Properties predicted by machine learning

With ML-r²SCAN+rVV10 with HSE06 band edges, we obtain for BaS (100) [Fm-3m] on top of MgF2 (101) [P42/mnm] a ΔE_v (BaS relative to MgF2) of 4.70 eV. With ML-r²SCAN+rVV10 with HSE06 band edges, we obtain for F-43m SiGe(110) on P42/mnm SnO2(100) a ΔE_v (SiGe relative to SnO2) of 3.33 eV. Calculations on InGaAs2 (100) [P-4m2] [zincblende (110)] on top of MoSe2 (0001) [P63/mmc] with ML-r²SCAN+rVV10 with HSE06 band edges yield a ΔE_v (InGaAs2 relative to MoSe2) of 0.39 eV. With ML-r²SCAN+rVV10 with HSE06 band edges, we obtain for CdF2 (110) [Fm-3m] on top of Sr2SnS4 (100) [Ama2] a ΔE_v (CdF2 relative to Sr2SnS4) of -2.91 eV. With ML-r²SCAN+rVV10 with HSE06 band edges, we obtain for SrZrO3 (100) [Pm-3m] on top of SnO2 (100) [P42/mnm], fit 2 a ΔE_v (SrZrO3 relative to SnO2) of 0.94 eV. With ML-r²SCAN+rVV10 with HSE06 band edges, we obtain for Cs2O (10-14) [R-3m] on top of CaGeN2 (001) [I-42d] a ΔE_v (Cs2O relative to CaGeN2) of 0.20 eV. Calculations on SrHfO3 (010) [Pnma] on top of Ba2Bi2O5 (100) [P21/c] with ML-r²SCAN+rVV10 with HSE06 band edges yield a ΔE_v (SrHfO3 relative to Ba2Bi2O5) of -1.22 eV. With ML-r²SCAN+rVV10 with HSE06 band edges, we obtain for GaBO3 (10-11) [R-3c] on top of Zn3P2 (100) [P42/nmc] a ΔE_v (GaBO3 relative to Zn3P2) of -4.00 eV. With ML-r²SCAN+rVV10 with HSE06 band edges, we obtain for TlSbTe2 (10-14) [R-3m] on top of Cu2O (110) [Pn-3m] a ΔE_v (TlSbTe2 relative to Cu2O) of 0.58 eV. Calculations on CaNb2O6 (100) [Pbcn] on top of Ga2O3 (100) [C2/m] with ML-r²SCAN+rVV10 with HSE06 band edges yield a ΔE_v (CaNb2O6 relative to Ga2O3) of 1.03 eV. Calculations on GeSe (100) [Pnma] on top of Sr3As4 (110) [Fdd2] with ML-r²SCAN+rVV10 with HSE06 band edges yield a ΔE_v (GeSe relative to Sr3As4) of -0.09 eV. Calculations on GaN (10-10) [P63mc] on top of Zr2N2S (0001) [P63/mmc] with ML-r²SCAN+rVV10 with HSE06 band edges yield a ΔE_v (GaN relative to Zr2N2S) of -0.79 eV. Calculations on PbTiO3 (100) [P4mm] on top of LaAlO3 (001) [Pnma] with ML-r²SCAN+rVV10 with HSE06 band edges yield a ΔE_v (PbTiO3 relative to LaAlO3) of 1.01 eV. Calculations on RbNdS2 (10-14) [R-3m] on top of YPO4 (100) [I41/amd] with ML-r²SCAN+rVV10 with HSE06 band edges (remark: 4f levels left out) yield a ΔE_v (RbNdS2 relative to YPO4) of 2.73 eV. Calculations on SrAu2O4 (110) [I41/a] on top of CaPtO3 (110) [Cmcm] with ML-r²SCAN+rVV10 with HSE06 band edges yield a ΔE_v (SrAu2O4 relative to CaPtO3) of -0.64 eV. Calculations on CuGaSe2 (110) [I-42d] on top of ZrO2 (110) [Fm-3m] with ML-r²SCAN+rVV10 with HSE06 band edges yield a ΔE_v (CuGaSe2 relative to ZrO2) of 2.97 eV.